Predictions of a model fitted to DFT for possibly hypothetical materials:

According to ML-PBEsol, the (112̄0) surface of titanium zinc indium nitride Ti₃Zn₄In₃N₃ (R3̄) has a work function Φ of 4.0 eV.